A fitted model's guesses for possibly hypothetical materials

ScP2Se6 (R3)
functional: ML-r2SCAN meta-GGA
plasma energy in r2SCAN: 1.35 eV

GaTa intermetallic (P2_13), (100) facet
functional: ML-r2SCAN meta-GGA
surface energy: 1.94 J/m2

Mg56ScAg17 intermetallic (Immm)
functional: ML-r2SCAN meta-GGA
plasma frequency: 4.19 eV

a-Te44As27Ga15Ge14
functional: an ML model of a learned potential
density: 5.13 g/cm³

cubic AgBr(110)/tetragonal AgGaS2(110) heterojunction
functional: ML-r2SCAN+rVV10 with HSE06 band edges
valence offset (film less substrate): -0.10 eV

YNi3/InGaAs2(001) stack
functional: ML-r2SCAN with HSE06 band edges
remark: this method failed a lab check
electron barrier: -0.37 eV

BiCuO2 (C2/m), (10-2) surface, from the bulk band edges
functional: ML-HSE06 hybrid DFT
ionization potential: 5.14 eV

titanium niobium gallium nitride TiNb3Ga2N2 (P3m1)
functional: ML-r2SCAN meta-GGA
plasma frequency: 3.95 eV

gallium oxide Ga13O9 (Pmc2_1)
functional: ML-r2SCAN+rVV10
shear modulus: 33.9 GPa

amorphous Sb60Sr40 oxide
functional: ML-r2SCAN meta-GGA
remark: a learned potential made the glass
formation energy: -2.30 eV/atom

KCaAsSe3 (Cmce)
functional: ML-r2SCAN and r2SCAN+rVV10
static dielectric constant: 11.7

bilayer CrCu2Se4
functional: ML-r2SCAN+rVV10
remark: this method failed a lab check
work of separation: 0.354 J/m²

ZrOSe (P2_13), Zr vacancy (VZr), in the growth environment that most promotes this defect
functional: ML-r2SCAN with HSE06 band edges
remark: further charges may be stable
formation energy with Fermi level in mid gap: 3.69 eV

titanium tin silicide Ti2Sn5Si (P-4m2)
functional: ML-r2SCAN meta-GGA
shear modulus: 50 GPa

antiperovskite Gd3AlC
functional: ML-r2SCAN meta-GGA
estimated band gap: 0.00 eV

Sc4BN3 (Pm-3m)
functional: ML-r2SCAN meta-GGA
bulk modulus: 188 GPa